Properties predicted by machine learning for real and hypothetical materials (not simulated directly)

We ran ML-r2SCAN+rVV10 on ordered Cs0.5Rb0.5Au in R-3m, no. 166 (temperature: 300) and found that its isotropic average of the lattice thermal conductivity tensor at room temperature without isotopic disorder (phonon Boltzmann equation, r2SCAN meta-GGA) is 0.4 W m⁻¹ K⁻¹.
When Ba3TaGa7S3O12 in C2, no. 5 (temperature: 300) is calculated with ML-r2SCAN+rVV10, the isotropic average of the lattice thermal conductivity tensor at room temperature without isotopic disorder (phonon Boltzmann equation, r2SCAN meta-GGA) is 1.7 W m⁻¹ K⁻¹.
We ran ML-r2SCAN+rVV10 on NaLaO2 in R-3m (at 300 K) and found that its phonon thermal conductivity of the isotopically pure crystal is 4 W m⁻¹ K⁻¹.
We ran ML-DFT (r2SCAN) on Na2Mo3Se4 in P2/m, no. 10 (temp. 300 K) and found that its phonon thermal conductivity of the isotopically pure crystal is 2.1 W m⁻¹ K⁻¹.